Estimates from a network trained on simulations for real and hypothetical materials (not first-principles results).

[ML-r²SCAN] Au2B (Pnma), B and Au on each other's sites, charge: 0: defect formation energy E_form of a closely spaced antisite pair = 3.22 eV
[an ML model of a dielectric-dependent hybrid+SOC] Ba0.5Sr0.5TiO3/K0.5Ag0.5NbO3 on LaScO3(001) (remark: this method failed a lab check): electron barrier from the first layer into the second layer = -0.42 eV
[ML-r²SCAN] amorphous In21.4Ge12.5Sn3O63.1 (remark: a learned potential made the glass): static relative permittivity = 13.4
[ML-r²SCAN] As2 Ca1 Co2 Ir2 Si2 Sr1 (I4mm): shear modulus = 64 GPa
[ML-r²SCAN] Co3Ba on amorphous ZrO2 with 7 O/nm² between them (remark: a learned potential made the glass): ideal work of separation with unrelaxed surfaces = 2.49 J/m2
[ML-r²SCAN] Cd1 O3 Pb2 (P3m1): high-frequency dielectric constant ε_∞ (r2SCAN) = 6.12
[ML-r²SCAN] crystalline PtAu/a-HfO2 interface, interfacial oxygen 7 nm⁻² (remark: a learned potential made the glass): ideal work of separation with unrelaxed surfaces = 2.18 J/m2
[ML-r²SCAN] Cd1 Se3 Th1 (Cmcm): conduction-band effective mass = 0.79 m0
[ML-HSE06+SOC] Ga0.9375Al0.0625As/Si0.6875Ge0.1875Sn0.125 heterojunction, pseudomorphic on Ge(110) (remark: this method failed a lab check): electron barrier from the first layer into the second layer = -0.23 eV
[ML-r²SCAN with HSE06 band edges] Cu3GaAl2Se6 (C2), Fe on Cu's site, in the growth that favours it most (remark: further charges may be stable): defect formation energy E^f for a mid-gap Fermi level = 0.53 eV
[ML-r²SCAN+rVV10] PtAl (100)/tantalum oxynitride (100) junction (remark: this method failed a lab check): W_sep = 1.56 J/m2
[ML-r²SCAN+rVV10 with HSE06 band edges] F-43m CdS(110) on Fm-3m PbSe(111): hole barrier from the film into the substrate = -1.71 eV